Estimated by a model fitted to DFT

4H-silicon carbide (P6_3mc), vacancy–K complex (V_{C}–K_{i})
functional: surrogate HSE06 hybrid DFT
remark: shallow levels aren't counted
Ec − ε(+2/+1): 2 eV